At the ML-r²SCAN + SOC level, C5H10Cl2O2 in P21/c shows a r2SCAN E$_{g}$ w/ SOC of 5.43 eV.

At the ML-r²SCAN+rVV10 level, C$_{6}$H$_{5}$IN$_{2}$O$_{2}$ in No. 2 shows a cohesive energy of 4.75 eV/atom.

At the ML-r²SCAN+rVV10 and r²SCAN level, magnesium cadmium zinc oxide (Mg$_{2}$CdZnO$_{4}$) in No. 121 shows a conduction-band Fröhlich electron–phonon coupling constant of 0.98.

According to ML-r²SCAN + SOC, Bi$_{2}$SeS$_{2}$ in No. 160 has an energy separation of the spin-split conduction bands of 126.0 meV.

At the ML-HSE06 + SOC level, the interface of InAlAs (25% In) with AlAsP (18.75% P) grown on Si$_{0.625}$Ge$_{0.375}$(001) shows a predicted E$_{g}$(In$_{0.25}$Al$_{0.75}$As) of 1.51 eV.

At the ML-r²SCAN+rVV10 level, AlC$_{2}$N$_{2}$H$_{10}$Br$_{4}$ in No. 14 shows a net magnetic moment μ of 0.000 μB per atom.

According to ML-r²SCAN, CaLa2Cu2Be4 in R-3c has an imaginary part of the interband dielectric function at 0.5 eV of 75.

At the ML-r²SCAN level, calcium aluminum tantalum oxide (Ca$_{2}$AlTaO$_{6}$) in No. 87 shows a conduction-band effective mass parallel to the ab plane of 1.62 mₑ.

According to ML-r²SCAN, the Ir-Pt-Be-Al compound Ir$_{2}$Pt$_{6}$BeAl$_{3}$ in No. 160 has a ρ$_{calc}$ of 16.2 g/cm^3.

According to ML-r²SCAN+U, Mn$_{2}$NF$_{3}$ in No. 216 has a spectral reflectance R(λ) at 550 nm of 13.2 %.

According to ML-r²SCAN+U, a neutral Si vacancy in FeSi2O6 in C2/c (Si-rich) has a change in total magnetic moment of 0.14 Bohr magnetons.

At the ML-r²SCAN level, the La-Zr-Mn-Ga compound La$_{3}$ZrMn$_{7}$Ga$_{16}$ in No. 187 shows a minimum plasma frequency of 1.74 eV.

At the ML-r²SCAN level, the Mn-Rh compound MnRh$_{3}$ in No. 139 shows an energetic preference for ferromagnetism over the lowest-lying alternative ordering of -72 meV per magnetic atom.

According to ML-r²SCAN, the Al-In-Sn compound Al$_{4}$InSn$_{3}$ in No. 47 has a lightness in the CIE L*a*b* color space of 94.4.

According to ML-r²SCAN + SOC, calcium gold fluoride (CaAu$_{2}$F$_{4}$) in No. 57 has a r2SCAN E$_{g}$ w/ SOC of 0.91 eV.

According to ML-r²SCAN, the La-Au-Cu compound LaAu$_{3}$Cu$_{2}$ in No. 123 has an elastic modulus c$_{13}$ of 95 GPa.